Calculated results with some random noise added

## Si (silicon), bismuth substitutional adjacent to a nitrogen interstitial defect
approximate HSE06 hybrid DFT results
complex binding energy for neutral pair from neutral constituents (positive means attraction): 1.53 eV

## HfO₂ (hafnium oxide) [#14], diffusion of interstitial aluminum, monoclinic, +3 charge state
approximate HSE06 hybrid DFT results
ΔEm for migration in the (1 0 0) plane: 2.03 eV

## h-BN [P63/mmc], Al on B's site next to a vacancy of N
approximate HSE06 hybrid DFT results
complex binding energy for Al_{B}⁰ + V_{N}⁰ → (Al_{B}–V_{N})⁰ (positive means attraction): 2.86 eV

## HfZrO₄ (HZO) [#7], tungsten incorporated on the hafnium sublattice adjacent to an oxygen vacancy, modeled as an ordered alloy
approximate HSE06 hybrid DFT results
(+2/+1) level relative to the valence band maximum: 3.27 eV

## alpha-quartz silica, tin incorporated on the silicon sublattice adjacent to a fluorine interstitial defect
approximate HSE06 hybrid DFT results
remark: Sn_Si–F_i can rearrange into a lower defect; F_i can rearrange into a lower defect
complex binding energy for Sn_{Si}⁰ + Fᵢ⁰ → (Sn_{Si}–Fᵢ)⁰ (positive means attraction): 0.81 eV

## AlN (aluminum nitride), boron incorporated on the aluminum sublattice adjacent to magnesium incorporated on the aluminum sublattice
approximate HSE06 hybrid DFT results
complex binding energy for B_{Al}⁰ + Mg_{Al}⁻¹ → (B_{Al}–Mg_{Al})⁻¹ (positive means attraction): 0.01 eV